Machine-learning estimates, not calculations

With surrogate hybrid DFT (HSE06), we obtain for a nearest-neighbor Sb_C–Se_C pair in 4H-SiC a pair binding energy for (Sb_C-Se_C)••• from Sb_C• + Se_C•• (energy cost of separating the pair) of -0.91 eV.